Estimated by a model fitted to DFT

* monoclinic hafnium dioxide, Ti_Hf-Cu_Hf: ML-predicted HSE06 (remark: shallow levels aren't counted) charge-state transition level (1+/0) referenced to the VBM 0.54 eV
* Si (elemental silicon), Se_Si-Ag_Si: surrogate HSE06 (remark: shallow levels aren't counted) charge-state transition level (2+/1+) referenced to the VBM 0.02 eV
* Cu2O (dicopper oxide) (space group Pn-3m), Ta_Cu-C_Cu: ML-HSE06 (remark: shallow levels aren't counted) charge-state transition level (1+/0) referenced to the VBM 1.84 eV
* rhombohedral perovskite lanthanum aluminum oxide, Cl_i-Fe_La: ML-predicted HSE06 (remark: shallow levels aren't counted) charge-state transition level (2-/3-) referenced to the VBM 5.11 eV
* rutile titanium(IV) oxide (space group P42/mnm), Zr_Ti-Nb_Ti: ML-predicted HSE06 (remark: shallow levels aren't counted) charge-state transition level (1+/0) referenced to the VBM 3.14 eV
* beta-trisilicon tetranitride, Va_Si-As_Si: estimated HSE06 (remark: shallow levels aren't counted) charge-state transition level (3-/5-) referenced to the VBM 5.32 eV
* CaF2 (calcium difluoride) (space group Fm-3m), F_i-Cu_Ca: ML-predicted HSE06 (remark: shallow levels aren't counted) charge-state transition level (1-/2-) referenced to the VBM 4.23 eV
* sapphire (aluminium oxide), Zr_Al-Fe_Al: estimated HSE06 (remark: shallow levels aren't counted) charge-state transition level (2-/3-) referenced to the VBM 7.88 eV
* Ge (germanium), In_Ge-Ag_Ge: ML-estimated HSE06 (remark: shallow levels aren't counted) charge-state transition level (1-/2-) referenced to the VBM 0.5 eV
* 2H-tungsten(IV) selenide (space group P63/mmc), complex of an interstitial vanadium atom and an interstitial hydrogen atom: ML-estimated HSE06 (remark: shallow levels aren't counted) charge-state transition level (2+/1+) referenced to the VBM 0.59 eV
* hexagonal lanthanum(III) oxide, Mn_i-S_O: ML-HSE06 (remark: shallow levels aren't counted) charge-state transition level (7+/6+) referenced to the VBM 0.84 eV
* tetragonal SrTiO3 (space group I4/mcm), Zn on Sr's site next to a vacancy of Ti: ML-estimated HSE06 (remark: shallow levels aren't counted) charge-state transition level (1+/0) referenced to the VBM 0.53 eV